# Estimates from a network trained on simulations for real and hypothetical materials

formula; symmetry; theory; remark; estimated direct-gap volume deformation potential aV [eV]
tetragonal AcN4PZn2; I-42m; ML-r2SCAN meta-GGA; -; -5.06
orthorhombic Cu2GeSe2Te; Imm2; ML-r2SCAN meta-GGA; -; -1.99
Sr10Bi3CN7; R3m; ML-r2SCAN meta-GGA; -; 0.21
perovskite lanthanum tungsten nitride; -; ML-r2SCAN meta-GGA; -; 2.73
BaRuF6; R-3m; ML-r2SCAN meta-GGA; -; 0.17
monoclinic AgInTe3Zn; Cm; ML-r²SCAN+rVV10; -; -3.08
orthorhombic CaSiSr; Pnma; ML-r2SCAN meta-GGA; -; 1.52
Ca3MgNb2Al2O12; P21; ML-r2SCAN meta-GGA; -; -1.84
Co5O8; C2; ML-r²SCAN+U; -; 0.63
SmScO2S; P4mm; ML-r2SCAN meta-GGA; 4f levels left out; -3.29
In2Ag3SnRuS12; P1; ML-r²SCAN+rVV10; -; 0.64
hexagonal Cd3O4Sr; P-62c; ML-r2SCAN meta-GGA; -; -1.09
NaScO2; Pna21; ML-r2SCAN meta-GGA; -; -3.88
triclinic C5H6N3I; P-1; ML-r²SCAN+rVV10; -; 1.13
Ca2ZnZrSe5; Cmc21; ML-r2SCAN meta-GGA; -; 2.56
orthorhombic Mg2S5TeZr; Cmc2_1; ML-r2SCAN meta-GGA; -; 1.70
CsZnInTe3; P21/m; ML-r²SCAN+rVV10; -; -0.50
triclinic C10H6Br4F2HgS2; P-1; ML-r²SCAN+rVV10; -; 0.61
monoclinic H3NaO6S2; P2_1/c; ML-r2SCAN meta-GGA; -; -0.21
tetragonal AlCoGaO4; P4_1; ML-r²SCAN+U; -; -5.14
ScCaIrSn; F-43m; ML-r2SCAN meta-GGA; -; -1.92
monoclinic Br3Ca; P2/c; ML-r²SCAN+U+rVV10; -; 1.24